Estimates, from a fitted model

Columns: ML-estimated band gap [eV]; ML-estimated optical dielectric constant; ML-estimated enthalpy of formation from the elements [eV/atom]; ML-estimated point of fusion [kelvins]
RbLaZnSe$_{3}$ 2.7 5.0 -1.6 1368
CrAsO$_{4}$ (#63) 3.3 3.8 -1.8 1631
Os$_{0.9}$Co$_{0.1}$O$_{2}$ 0.77 12 -1.1 1814
Cd$_{0.99}$Cu$_{0.01}$S 2.4 5.2 -0.77 1655
P$_{2}$Te$_{2}$O 1.5 10 -0.36 598
Ti$_{0.85}$Ge$_{0.15}$O$_{2}$ 3.1 5.7 -3.1 1782
La$_{4}$S$_{3}$O$_{4}$ 2.8 5.3 -3.2 1935
Si8H22N2OBi2F8 4.1 2.9 -0.9 387
P$_{0.03}$As$_{0.97}$ (#64) 0.53 13 0.01 790
HfNF 3.3 4.9 -2.8 2222
Ba$_{2}$Fe$_{0.04}$Mn$_{0.96}$Ag$_{1.86}$Se$_{2}$O$_{2}$ 1.2 6.7 -1.7 1463
SrGa2SiSe6 (P1) 2.8 6.2 -1.1 1199
K$_{2}$Li$_{0.9}$Na$_{0.1}$AlH$_{6}$ 4.3 3.3 -0.34 824
GaFeTeO$_{6}$ 2.6 4.6 -1.6 1438
GdCrSe$_{2}$O 0.77 10 -2.0 1635
Mg2AgAlS4 3.5 4.3 -1.3 1447